Learned estimates of DFT results for real and hypothetical materials (not calculations):

amorphous SiO2–SrO (88 mol% SiO2, 12 mol% SrO) by an ML model of a learned potential => dens. 2.48 g cm⁻³
Er5 Rh2 Te2 [Cmcm] by ML-r2SCAN meta-GGA => bare plasma frequency ωpl 2.01 eV
LiTl(110) (Pm-3m)/CeO2(111) (Fm-3m) interface by ML-r2SCAN+rVV10 (remark: this method failed a lab check) => ideal work of separation (W_sep) 1.33 J/m^2
amorphous Nb2O5–WO3 (39.9 mol% Nb2O5, 60.1 mol% WO3) by ML-r2SCAN+rVV10 (remark: a learned potential made the glass) => energy of formation -2.50 eV per atom
Sr3Al3Si2AsO14 [P21/c] by ML-r2SCAN meta-GGA => hole effective mass 9.6 m_0
Ge1 S6 Si1 Sn1 (011) surface [P21/c], from the bulk band edges by ML-HSE06 hybrid DFT => E_vac − E_VBM 6.93 eV
Al1 B1 O3 [Pnma], N(O), growth conditions most conducive to defect formation by ML-r2SCAN with HSE06 band edges (remark: further charges may be stable) => formation energy (EF = Eg/2) 2.12 eV
H2 O14 P4 Ra1 Si1 (100) surface [P-1] by ML-r2SCAN meta-GGA => γ_surf 0.42 J/m^2
LiSbF4 (lithium tetrafluoroantimonate(III)) [P213] by ML-r2SCAN meta-GGA => predicted energy gap 5.66 eV
N5 Sc3 W1 (001) surface [C2/m] by ML-r2SCAN meta-GGA => E_vac − E_VBM 5.44 eV
NiTiGeO5 [Cc] by ML-r2SCAN+U and HSE06 => static dielectric constant 17.6
Pt1 Sr1 Zr1 [Pnma] by ML-r2SCAN meta-GGA => bare plasma frequency ωpl 2.47 eV